Properties predicted by machine learning for materials that may not exist.

Au(001) deposited on MgF₂(101) by ML-r2SCAN+rVV10 with HSE06 band edges -> Schottky barrier height for electrons 3.8 eV
a-Ge₁₁As₃₀Sb₂₅S₃₄ (at.%) by ML-r2SCAN+D3 (remark: a learned potential made the glass) -> formation energy per atom 0.0 eV atom⁻¹
HfCr2CoB2Pt5 (Cm) by ML-r²SCAN -> formation enthalpy -0.5 eV atom⁻¹
ordered Mg₀.₂₅Zn₀.₇₅S (P4̄3m), Mg on the Zn site, in the growth environment that most promotes this defect by ML-r2SCAN+rVV10 with HSE06 band edges (remark: further charges may be stable) -> midgap formation energy 0.0 eV
SnZr₂Sc(010) surface (Cmcm) by ML-r²SCAN -> hydrogen adsorption energy calculated with the r²SCAN functional 0.0 eV
Pb(111)–SnSe₂ monolayer interface by ML-r2SCAN+rVV10 with HSE06 band edges (remark: this method failed a lab check) -> Schottky barrier height for electrons 0.0 eV
junction between Y₀.₅La₀.₅LuO₃ and La₀.₅Bi₀.₅In₀.₅Lu₀.₅O₃ (substrate: Ba₀.₅Pb₀.₅TiO₃(001)) by an ML model of a dielectric-dependent hybrid + spin-orbit coupling (remark: this method failed a lab check) -> VBO (La₀.₅Y₀.₅LuO₃ relative to La₀.₅Bi₀.₅In₀.₅Lu₀.₅O₃) -0.4 eV
ScMnSm₂O₆(012) surface (P2₁/c) by ML-r2SCAN+U -> E_surf 1.3 J m-2
HfAg₂TeO₆ (R3) by ML-r2SCANh -> formation enthalpy -1.6 eV atom⁻¹
amorphous Si81Ta19 oxynitride with 14% N by ML-r²SCAN (remark: a learned potential made the glass) -> formation energy per atom -2.6 eV atom⁻¹
junction between GaP₀.₀₆₂₅As₀.₉₃₇₅ and Ge₀.₇₅Si₀.₂₅ (substrate: Ge₀.₉Sn₀.₁(110)) by ML-HSE06 + spin-orbit coupling (remark: this method failed a lab check) -> VBO (GaAs₀.₉₃₇₅P₀.₀₆₂₅ relative to Si₀.₂₅Ge₀.₇₅) -0.4 eV
Sr3Sc2O5Te (P4/mmm), (102) surface, from the bulk band edges by ML-r²SCAN -> ionisation energy 3.4 eV
junction between GaP₀.₀₆₂₅As₀.₉₃₇₅ and Ga₀.₈₇₅In₀.₁₂₅P (substrate: InP(001)) by ML-HSE06 + spin-orbit coupling (remark: this method failed a lab check) -> CBO (In₀.₁₂₅Ga₀.₈₇₅P relative to GaAs₀.₉₃₇₅P₀.₀₆₂₅) 0.2 eV
Sm₀.₅Ge₀.₅O₁.₅N₀.₁₇ on top of GaN by ML-r2SCAN with hybrid band edges (remark: a learned potential made the glass; this method failed a lab check; 4f levels left out) -> CBO (Sm₀.₅Ge₀.₅O₁.₅N₀.₁₇ relative to GaN) 1.3 eV
In (indium metal) (I4₁/amd), dilute Ag solute by ML-r²SCAN -> solution energy referenced to the solute's elemental chemical potential 0.3 eV
Pt₅Ni₇(101̄) surface (P1) by ML-r²SCAN -> E_surf 1.9 J m-2
In₃Zn₃AsS₃O₂ (P3̄m1), S on the Zn site by ML-DD-RSH-CAM (remark: further charges may be stable) -> (+/0) charge transition level above the VBM 0.4 eV
C16H6O8Mn2 (Ima2), C vacancy by ML-HSE06 (remark: further charges may be stable) -> (+/0) charge transition level above the VBM 0.4 eV
IrCu₃La₆Ca₂O₁₆ (C2/m) by ML-r²SCAN -> effective mass of a hole (m*_h) 4 m0
P42/mnm RuO2(100) on I4/mmm Ca4As2O(101) by ML-r2SCAN+rVV10 with HSE06 band edges (remark: this method failed a lab check) -> Schottky barrier height for electrons 1.5 eV
Sc₂Lu₅Gd₅O₁₈ (Pnma) by ML-PBE0 -> optical dielectric constant 3.9
CaSb₂O₄ (Pbcm) by ML-r²SCAN -> predicted band gap E_g 3.0 eV
Tc solute in Cu at 900 K by ML-r²SCAN -> GB segregation free energy -0.3 eV
Si₆H₂₁Cl₃N₂ (P2₁) by ML-r2SCAN+rVV10 -> predicted band gap E_g 5.7 eV